Estimates, from a fitted model

ML-estimated band-gap energy [electron volts]
LaCoO₂.₈₃₅₇Se₀.₁₄₉₂ is 1.72
Ba₃Ce₂(SbSe₄)₄ is 1.20
NaSr₀.₇Zn₀.₃N is 1.47
Cs₄Sc₂O₅ (C2/c) is 4.12
K₂In₃NaSe₆ is 2.53
Ba₀.₂Sr₀.₈SiO₃ is 6.68
AsH₄MnI₃ (P1) is 2.91
Rb₄Zn₆In₆S₁₇ is 3.09
(NH₄)₂PbCl₆ is 3.85
CsSn0.87Ge0.13Br3 is 1.84
Al₂SnGeS₆ is 2.25
Cd₀.₉Hg₀.₁Te is 1.11
Ba4Ti0.5Hf0.5N4 is 1.60
Y₁.₆Ho₀.₄O₃ is 5.54
Dy₀.₈₈Tb₀.₁₂VO₄ is 3.64
SrIn₁.₆Ga₀.₄S₄ is 3.02
Ag₂.₂₅SbO₀.₇₅F₁₂ is 1.80
Na4V3S15 is 1.57
Sc₂Be₃Si₆O₁₈ is 7.62
BaK2GeTe4 is 1.54
GaTi4S8 is 0.38
Ba3In2As2P2O16 is 3.90
Fe₄As₁₀ZnO₂₂ is 2.38
K4HgAs2S9 (Pna21) is 2.39
K₁.₈₅Tl₀.₁₅PbS₂O₈ is 4.64
Cd₀.₈₂Be₀.₁₈Te is 1.87
NiSe₀.₄O₀.₆ is 0.96
ErFeI₅ is 2.67
KSnCuTe₀.₀₉Se₂.₉₁ is 1.15
Be₂SiO₃.₇₆Sb₀.₂₄ is 6.23
GdV1.84Cr0.16BiO8 is 2.52
La3InCuSe7 is 1.82